These calculated values have been blurred a little, so none is exact.

Q: What is the approximate HSE 3D migration barrier for interstitial Pt diffusion in beryllium oxide (BeO) (P6₃mc, no. 186, wurtzite, charge state +2)? A: about 1.0 eV.
Within approximate r²SCAN, the migration energy along [0 0 1] for V_Sn-mediated Hf_Sn diffusion in tin dioxide (SnO₂) (P4₂/mnm, no. 136, rutile, charge state -4) (remark: r2SCAN's barrier changed by -0.36 eV from the smaller supercell to the larger, so it may not be converged in the cell's size) comes to 3.2 eV.
Modelling V_Ni-mediated Pt_Ni diffusion in nickel disilicide (NiSi₂) (Fm-3m, no. 225, fluorite-type) (remark: In r2SCAN the search met a form with two or more host atoms on other elements' sites, 3.0 eV under the path's top; The r2SCAN search in 96 sites also met a path whose top is at only about 2.9 eV) with approximate r²SCAN, one finds that the 3D migration barrier is 3.74 eV.
For H migration by the interstitial mechanism in TiO2 (P42/mnm, rutile, charge +1) (remark: The test that the top is a first-order saddle didn't settle), the migration energy along [0 0 1] at the approximate HSE level of theory is about 0.36 eV.
For V_Mo-mediated Cr_Mo diffusion in molybdenum (Mo) (Im-3m, no. 229, bcc), approximate r²SCAN gives the 3D migration barrier as about 1.2 eV.
Question: For interstitial As diffusion in hafnium oxide (HfO₂) (P2₁/c, no. 14, monoclinic, charge state +3), what is the migration energy along [1 0 1] in approximate r²SCAN? Answer: 3.04 eV.
For V_In-mediated Hf_In diffusion in indium oxide (In₂O₃) (Ia-3, no. 206, bixbyite, charge state -2), the 3D migration barrier expected from approximate r²SCAN is about 3.3 eV.
Q: What is the approximate HSE migration barrier in the (0 0 1) plane for Ga migration by the vacancy mechanism in TiO2 (P42/mnm, rutile, on Ti's site, paired with a vacancy of Ti, charge -5) (remark: The guest and the vacancy have formal charges of one sign, so they may repel, and be kept together only by the definition)? A: 1.17 eV.
With approximate HSE, the migration energy along [0 0 1] for interstitial Au diffusion in disilicon dinitride oxide (Si₂N₂O) (Cmc2₁, no. 36, orthorhombic, charge state +1) is 0.7 eV.
